Te in the Ta matrix (T = 850 K) was studied in ML-DFT-r2SCAN, where its free energy of grain boundary segregation equals -0.92 eV.

Ba in the Al matrix (T = 400 K) was studied in ML-DFT-r2SCAN, where its free energy of grain boundary segregation equals -2.27 eV.

Re in the Al matrix (T = 700 K) was studied in ML-DFT-r2SCAN, where its free energy of grain boundary segregation equals -0.29 eV.

Sn in Ti at 750 K was studied in ML-DFT-r2SCAN, where its free energy of grain boundary segregation equals -0.23 eV.

Fe in the Cu matrix (T = 850 K) was studied in ML-DFT-r2SCAN, where its free energy of grain boundary segregation equals -0.15 eV.

Within ML-DFT-r2SCAN, Tl in Ag at 800 K is found to have a free energy of grain boundary segregation of -0.23 eV.

Within ML-DFT-r2SCAN, Cd in the Mo matrix (T = 600 K) is found to have a free energy of grain boundary segregation of -1.01 eV.

Within ML-DFT-r2SCAN, Sn in Co at 650 K is found to have a free energy of grain boundary segregation of -0.64 eV.

Within ML-DFT-r2SCAN, Sn in the Cu matrix (T = 700 K) is found to have a free energy of grain boundary segregation of -0.61 eV.

Li in the Cu matrix (T = 900 K) was studied in ML-DFT-r2SCAN, where its free energy of grain boundary segregation equals -0.23 eV.

Ca in the Cu matrix (T = 450 K) was studied in ML-DFT-r2SCAN, where its free energy of grain boundary segregation equals -1.41 eV.

Within ML-DFT-r2SCAN, Pd in the W matrix (T = 450 K) is found to have a free energy of grain boundary segregation of -1.52 eV.